Note: every value here is a machine-learned estimate of the named method's result; none was calculated or measured. Some random noise has been added.

Going by ML-predicted HSE06, the pairwise binding energy for MoS2 (P63/mmc) with the Zn_i defect sitting right next to H on the S sublattice (remark: all defects neutral) should be 1.26 eV.
Result for the Ta3Au/Si(110) interface with substitutional Zn on the Si site (remark: an idealized interface), ML-predicted r2SCAN level, solute segregation energy (energy with the dopant at its preferred interface site less that with it in the semiconductor): about -2.9 eV.
The ML-predicted r2SCAN number for the relaxed work of adhesion of an overlayer of Ag(111) on β-YF3-type YF3(111) with 12.6 atoms/nm² of Cl at the buried interface (remark: not checked against measurements) is 0.0 J/m2.
Evaluating the interfacial segregation energy (energy at the preferred interface site, taking the semiconductor interior as zero) for Sb at a site normally held by Ge in the interfacial region of Ti5Si3 (Mn5Si3 type)/Ge(110) (remark: an idealized interface) with ML-predicted r2SCAN gives -1.4 eV.
This section concerns the defect formed when the S monovacancy captures an interstitial C atom in bulk 2H-MoS2, whose neutral binding energy (referenced to the two isolated neutral defects, positive if pairing is favoured) in ML-predicted HSE06 is 2.99 eV.
The binding energy for Zn occupying one La site next to a vacancy left by a missing La atom in rhombohedral LaAlO3 (remark: all defects neutral), according to ML-predicted HSE06, is -0.75 eV.
The value we adopt for the ML-predicted HSE06 neutral-interstitial binding energy of a vacancy whose nearest neighbours include four Bi in Ge after capturing an extra Pd atom between lattice sites is about 1.1 eV.
